Properties predicted by machine learning (not simulated directly):

Q: What does an ML model of the study of adsorption in HSE06+D4 (starting from r2SCAN+rVV10's structures) give for a (10-12) slab of GeAs (P63/mmc)?
A: The ΔE_ads of H (HSE06-D4) is -0.3 eV.

Task: estimate the ML-r2SCAN meta-GGA result for a (001) slab of NdMn2Al (Pmma).
Answer: E_vac − E_F 3.2 eV

Q: What does ML-r2SCAN meta-GGA give for the (001) surface of InSe6Br2 (P-1)?
A: The surface formation energy is 0.1 J/m2.

Q: What does ML-r2SCAN+rVV10 with HSE06 band edges give for Y(0001) in contact with rutile-type MgF2(110)?
A: The Φ_Bn is 1.9 eV.

Q: What does ML-r2SCAN+U and HSE06 give for RbMgF3 (Cmcm)?
A: The optical dielectric constant is 2.0.

Task: estimate the ML-r2SCAN meta-GGA result for SrInAlF6 (P312) (300 K).
Answer: isotopically pure lattice thermal conductivity 0.8 W/(m·K)

Task: estimate the ML-HSE06 + SOC result for Hg0.5625Zn0.4375Se/AlAs0.4375Sb0.5625 on InP(110) (remark: this method failed a lab check).
Answer: VBO (first layer − the second layer) -0.5 eV

Q: What does ML-r2SCAN+rVV10 give for tetragonal CoPt(101) grown on orthorhombic La2TiO5(001) (remark: this method failed a lab check)?
A: The work of separation (WoS) is 1.5 J/m2.

Q: What does ML-r2SCAN meta-GGA give for a La2Sn5/AlGaAs2(110) Schottky contact?
A: The interfacial energy is 0.2 J/m2.

Task: estimate the ML-r2SCAN+rVV10 with HSE06 band edges result for the cubic Cu3TaS4(110)/cubic BAs(110) interface.
Answer: VBO (film − the substrate) -0.9 eV

Q: What does ML-HSE06 + SOC give for In0.375Ga0.625As/In0.3125Ga0.6875P on AlAs(001) (remark: this method failed a lab check)?
A: The CBO (second layer − the first layer) is 0.6 eV.

Q: What does ML-r2SCAN meta-GGA give for TiCuAg2 (P4/mmm)?
A: The bulk modulus B is 117 GPa.

Q: What does ML-r2SCAN meta-GGA give for BaSrZr4O10 (Pmn21)?
A: The ε_∞ (r2SCAN) is 4.5.

Task: estimate the ML-HSE06 hybrid DFT result for Sr(OH)Br (C2/m).
Answer: predicted electronic band gap 5.7 eV

Q: What does ML-r2SCAN meta-GGA give for NaHgInF6 (P42nm)?
A: The hole effective mass is 3 mₑ.

Q: What does ML-r2SCAN with HSE06 band edges give for In vacancy in GaIn2N3 (Cc) (in the growth that favours it most) (remark: further charges may be stable)?
A: The ΔH_f (E_F = E_VBM + E_g/2) is 5.0 eV.

Q: What does ML-r2SCAN+rVV10 give for trigonal SrMg2Bi2(0001) grown on zinc-blende BeTe(110) (remark: this method failed a lab check)?
A: The work of separation (WoS) is 0.3 J/m2.

Task: estimate the ML model of a dielectric-dependent hybrid + SOC result for a β-Al0.5In0.5GaO3/β-In0.5Ga1.5O3 heterostructure, coherently strained to (001)-oriented β-Ga2O3 (remark: this method failed a lab check).
Answer: CBO (second layer − the first layer) -0.3 eV

Q: What does ML-RPBE give for a (301) slab of FeIr4Ni4 (I4/mmm)?
A: The ΔE_O (RPBE) is 0.3 eV.

Task: estimate the ML-r2SCAN+rVV10 result for Tl3La2AcS6 (C2/m).
Answer: bulk modulus B 43 GPa

Q: What does ML-r2SCAN with HSE06's shift give for a-As59Te41 (remark: a learned potential made the glass; this method failed a lab check)?
A: The predicted Tauc-plot optical bandgap is 0.7 eV.

Q: What does ML-r2SCAN with hybrid band edges give for Tm0.9Hf0.1N1.03 deposited on 4H-SiC (remark: a learned potential made the glass; this method failed a lab check; 4f levels left out)?
A: The CBO (insulator minus the semiconductor) is -0.7 eV.

Q: What does ML-r2SCAN with HSE06 band edges give for a VZn3/BeTe(001) Schottky contact (remark: this method failed a lab check)?
A: The Φ_Bn is 2.0 eV.

Task: estimate the ML-r2SCAN meta-GGA result for (Po,Ho)O_x-inserted amorphous SiO2/HfO2 (inserted cations: 50% Po, 50% Ho) (remark: a learned potential made the glass; this method failed a lab check; the HfO2 is largely crystalline).
Answer: change in threshold voltage -0.73 V

Q: What does ML-r2SCAN meta-GGA give for Cs2KSb (F-43m)?
A: The shear modulus G is 6 GPa.

Task: estimate the ML-r2SCAN meta-GGA result for the Zn_Sn–Sn_Zn double antisite in Zn2SnO4 (Imma) (charge: 0).
Answer: swap energy ΔE_swap for two nearby atoms 0.7 eV

Task: estimate the ML-HSE06 hybrid DFT result for BaBe(PO4)F (R3m).
Answer: predicted electronic band gap 7.9 eV

Q: What does ML-r2SCAN+rVV10 give for paired C-on-Mn and Mn-on-C antisites in Mn5H15C21N14O15 (C2/m, #12) (charge: 0)?
A: The swap energy ΔE_swap for two nearby atoms is 2.9 eV.

Task: estimate the ML-HSE06 hybrid DFT result for a (110) slab of Na2RuF6 (P42/mnm) (from the bulk band edges).
Answer: ionisation energy 7.8 eV

Q: What does ML-HSE06 + SOC give for GaAs0.6875Sb0.3125/GaAs0.625Sb0.375 on In0.5Al0.5As(001) (remark: this method failed a lab check)?
A: The CBO (second layer − the first layer) is 0.0 eV.

Q: What does ML-r2SCAN meta-GGA give for a (20-21) slab of Sc4GaCo9Ir (P-62m)?
A: The surface formation energy is 2.1 J/m2.

Task: estimate the ML-r2SCAN+rVV10 result for NaCl-type ThGe(100) grown on cubic YSe(100) (remark: this method failed a lab check).
Answer: work of separation (WoS) 1.3 J/m2